## β-Al1.25Ga0.75O3/β-Ga2O3 on β-Al1.5In0.25Ga0.25O3(010)
an ML model of a dielectric-dependent hybrid with spin–orbit coupling results
remark: this method failed a lab check
hole barrier from the first layer into the second: -0.07 eV

## interface of PbTi0.5Zr0.5O3 with KTaO3, (001) orientation, at the in-plane lattice constant of GdScO3
an ML model of a dielectric-dependent hybrid with spin–orbit coupling results
remark: this method failed a lab check
hole barrier from the first layer into the second: 1.07 eV

## interface of KNb0.5Ta0.5O3 with LaSc0.75Al0.25O3, (001) orientation, at the in-plane lattice constant of BaZr0.5Ti0.5O3
an ML model of a dielectric-dependent hybrid with spin–orbit coupling results
remark: this method failed a lab check
hole barrier from the first layer into the second: 0.20 eV

## interface of Ag0.5Na0.5SbO3 with LaGaO3, (001) orientation, at the in-plane lattice constant of BiAl0.25Sc0.75O3
an ML model of a dielectric-dependent hybrid with spin–orbit coupling results
remark: this method failed a lab check
hole barrier from the first layer into the second: 0.69 eV